Estimates, from a fitted model

Columns: ML-estimated formation enthalpy [eV/atom]; ML-estimated melting point [K]; ML-estimated thermal conductivity [W/(m K)]; ML-estimated volume per atom [Å³ per atom]; ML-estimated highest optical phonon frequency [cm⁻¹]
PtH = 0.09 1032 45.2 8.8 739
ordered GdSI0.5Cl0.5 = -2.3 1530 1.18 29 330
MoBe22 = -0.08 1822 53 8.4 855
InFeH9SeO10 = -1.2 676 1.67 9.7 2716
NiSO3 = -1.3 1137 5.1 11.1 1063
SrMg(SiO3)2 [R-3c] = -3.3 1694 3.72 11.8 1078
Rb2GeCl6 = -1.7 734 0.91 27 343
Nb6B6C = -0.8 3053 53 10.8 795
Zr0.28Ti0.72O2 = -3.4 2098 3.30 10.8 811
Pr2Li15N4Cl9 = -1.6 1008 1.42 15.7 646
Sb2Sr = -0.70 1223 1.25 31 165
VCo2In = -0.08 1572 14.6 13.5 237
TiSiRh2 = -1.0 2082 7.8 13.6 324
LiBaN = -0.57 1065 2.05 20 621
KSbO2 = -1.7 939 2.01 19.1 627
Sr2As2O7 = -2.4 1491 2.22 14.9 930
Gd3TeRh6 = -0.77 1710 9.2 18.1 235
Mg3As2F12 [P21/c, No. 14] = -3.0 712 1.91 13.3 678
Ce2O = -2.1 1864 10.0 23 257
GeCl2 = -0.9 415 1.57 26 310
PrTeBr = -1.9 1410 0.97 32 177
Tb3Sb5O12 = -2.4 1359 2.13 16.3 724
TeCr2 = -0.17 1397 4.03 17.4 256
Al0.837Ni0.093B2 = -0.15 1642 81 8.6 999